Estimated by a model fitted to DFT

hcp Lu(0001) covered by α2-Ti$_3$Al(10$\bar{1}$0) was studied in ML-predicted r2SCAN+rVV10, where its W$_{sep}$ equals 3.18 J/m2.

hexagonal BaAgP(10$\bar{1}$0) covered by monoclinic Co$_2$Al$_9$(001) was studied in ML-predicted r2SCAN+rVV10 (remark: this method failed a lab check: work of separation), where its W$_{sep}$ equals 1.51 J/m2.

Within ML-predicted r2SCAN+rVV10, orthorhombic RuB$_2$(110) covered by hexagonal Mg(0001) is found to have a W$_{sep}$ of 2.64 J/m2.

Within ML-predicted r2SCAN+rVV10, monoclinic BaBiO$_3$(10$\bar{1}$) covered by trigonal TiSe$_2$(0001) (remark: this method failed a lab check: work of separation) is found to have a W$_{sep}$ of 0.44 J/m2.

Within ML-predicted r2SCAN+rVV10, P63/mmc InSe(0001) on P-3m1 Ge2As2Te5(0001) is found to have a W$_{sep}$ of 0.27 J/m2.

Within ML-predicted r2SCAN+rVV10, I4/mcm Zr2Ni(110) on I-42d CuAlSe2(101) (remark: this method failed a lab check: work of separation) is found to have a W$_{sep}$ of 2.45 J/m2.

Within ML-predicted r2SCAN+rVV10, tetragonal CoGa$_3$(100) covered by cubic PdCu$_3$(110) is found to have a W$_{sep}$ of 3.33 J/m2.

orthorhombic Li$_2$PdO$_2$(001) covered by rock-salt HoS(100) was studied in ML-predicted r2SCAN+rVV10 (remark: this method failed a lab check: work of separation), where its W$_{sep}$ equals 1.5 J/m2.

antifluorite Na$_2$Te(111) covered by cubic KCl(100) was studied in ML-predicted r2SCAN+rVV10, where its W$_{sep}$ equals 0.31 J/m2.

cubic Ca(100) covered by δ-Ni$_2$Si(100) was studied in ML-predicted r2SCAN+rVV10, where its W$_{sep}$ equals 2.6 J/m2.

Within ML-predicted r2SCAN+rVV10, P4/mbm Nb3Si2(100) on Cmcm Pd3Te2(010) is found to have a W$_{sep}$ of 3.42 J/m2.

orthorhombic Pt$_2$Ge$_3$(100) covered by hexagonal Zr(0001) was studied in ML-predicted r2SCAN+rVV10, where its W$_{sep}$ equals 3.82 J/m2.

Within ML-predicted r2SCAN+rVV10, rhombohedral CuGaO$_2$(01$\bar{1}$2) covered by rhombohedral Sr$_2$NI(11$\bar{2}$0) is found to have a W$_{sep}$ of 1.2 J/m2.

hexagonal Tc(0001) covered by tetragonal V$_8$N(100) was studied in ML-predicted r2SCAN+rVV10, where its W$_{sep}$ equals 5.66 J/m2.

Within ML-predicted r2SCAN+rVV10, hexagonal Ti$_2$AlC(0001) covered by tetragonal WSi$_2$(110) is found to have a W$_{sep}$ of 4.93 J/m2.

cubic CdTe(111)B covered by hexagonal Cd(0001) was studied in ML-predicted r2SCAN+rVV10 (remark: this method failed a lab check: work of separation), where its W$_{sep}$ equals 0.65 J/m2.

Within ML-predicted r2SCAN+rVV10, cubic TiPtGe(110) covered by cubic Cu$_3$VS$_4$(110) is found to have a W$_{sep}$ of 1.62 J/m2.

Within ML-predicted r2SCAN+rVV10, rhombohedral Al$_4$C$_3$(0001) covered by hexagonal TiB$_2$(0001) (remark: this method failed a lab check: work of separation) is found to have a W$_{sep}$ of 2.71 J/m2.

cubic NaF(100) covered by monoclinic Ba$_3$P$_{14}$(010) was studied in ML-predicted r2SCAN+rVV10, where its W$_{sep}$ equals 0.2 J/m2.

P63/m Nb3Se4(10-10) on P-3m1 Li2CeP2(0001) was studied in ML-predicted r2SCAN+rVV10 (remark: this method failed a lab check: work of separation), where its W$_{sep}$ equals 1.04 J/m2.

Within ML-predicted r2SCAN+rVV10, tetragonal AgInS$_2$(110) covered by TiSi$_2$(001) [Cmcm] (remark: this method failed a lab check: work of separation) is found to have a W$_{sep}$ of 1.36 J/m2.

Within ML-predicted r2SCAN+rVV10, SiO$_2$(101) [P4$_1$2$_1$2] covered by B2 HoRh(111) (remark: this method failed a lab check: work of separation) is found to have a W$_{sep}$ of 3.23 J/m2.

rhombohedral Fe$_2$O$_3$(0001) covered by tetragonal Ta$_2$Ni(110) was studied in ML-predicted r2SCAN+rVV10 (remark: this method failed a lab check: work of separation), where its W$_{sep}$ equals 4.51 J/m2.

cubic CsCl(110) covered by fcc Rh(100) was studied in ML-predicted r2SCAN+rVV10 (remark: this method failed a lab check: work of separation), where its W$_{sep}$ equals 0.69 J/m2.

Within ML-predicted r2SCAN+rVV10, monoclinic As$_2$Se$_3$(010) covered by β-W(110) (remark: this method failed a lab check: work of separation) is found to have a W$_{sep}$ of 2.62 J/m2.

PdCoO$_2$(01$\bar{1}$2) (delafossite structure) covered by Au(001) was studied in ML-predicted r2SCAN+rVV10 (remark: this method has passed no lab check, and failed one on pairs that react), where its W$_{sep}$ equals 1.56 J/m2.

Within ML-predicted r2SCAN+rVV10, rhombohedral PtTe(0001) covered by hexagonal TiSe(10$\bar{1}$0) is found to have a W$_{sep}$ of 0.49 J/m2.

rock-salt KH(100) covered by cubic Ti$_2$C(100) was studied in ML-predicted r2SCAN+rVV10 (remark: this method failed a lab check: work of separation), where its W$_{sep}$ equals 0.76 J/m2.

Cmcm VB(111) on Pmmn TaNi3(100) was studied in ML-predicted r2SCAN+rVV10, where its W$_{sep}$ equals 4.7 J/m2.

Within ML-predicted r2SCAN+rVV10, P63/mmc InGaO3(0001) on P-4m2 AlInAs2(112) [zincblende (110)] is found to have a W$_{sep}$ of 1.57 J/m2.

Within ML-predicted r2SCAN+rVV10, hexagonal MnTe(0001) covered by tetragonal Ga$_2$Te$_5$(100) is found to have a W$_{sep}$ of 0.6 J/m2.

Ruddlesden-Popper Ca$_3$Ti$_2$O$_7$(100) covered by orthorhombic CuSbS$_2$(001) was studied in ML-predicted r2SCAN+rVV10, where its W$_{sep}$ equals 0.57 J/m2.